Estimates, from a fitted model

Columns: ML-estimated band gap [eV]; ML-estimated Debye temperature θ_D [K]
Rb0.75YAg0.25P2O7, 5.10 388
Nd0.2O3VY0.8, 1.50 527
As₄Pb₈.₁Sr₀.₉S₁₅, 1.65 181
Ti₀.₉Ge₀.₁O₂, 3.23 674
Ag1 As2 Rb1 Se8, 1.70 158
Al2 Na2 S6 Si1, 4.02 297
Co₀.₀₃Cu₂.₉₇Mo₂O₉, 2.24 318
Hg1 S2 Zn1, 1.71 224
PNO₀.₂Ge₀.₈, 2.54 439
Gd3 N1 O11 Se2, 4.37 326
RbSe3Ga, 2.05 164
Br1 Cs6 S5 Sb1 (F-43m, No. 216), 2.65 126
Er2 Sr1 Te4, 1.54 183
Te₀.₉₂Al₀.₀₈, 0.53 149
HgS₀.₆₆Se₀.₃₄, 0.67 155
Na1 O6 P2 Yb1, 2.90 404
Ge1 Se4 Sr1 Zn1, 2.45 222
Ag16 Ba3 Ge3 Rb2 S18, 1.89 191
Li₁.₉₈Na₀.₀₂MnO₃, 2.06 646
AgGaSe1.95S0.05, 1.79 201
Rb4 Se7 Si3 Sr1, 2.72 170
Tl0.79In0.8Sn0.21Se2, 1.73 148
Ti₀.₉₉₅Pt₀.₀₀₅O₂ (I4₁/amd, No. 141), 3.17 592
SnSe₀.₉S₁.₁, 1.65 203
Cs₀.₇₅K₀.₂₅I, 5.77 123
Tl2C3O2 (C2/c), 2.46 155
CsAlSe2O6 (P63mc), 5.34 302
Cs₂Na₀.₉₆Ag₀.₀₄InCl₆, 4.37 195
LiV4Ag11O16, 2.09 219
Sr₃TaAs₃S₀.₂₅O₀.₇₅, 1.32 227
Rb0.98K0.02F (Fm-3m), 10.08 228
Ga₀.₈₆In₀.₁₄LiTe₂, 1.96 189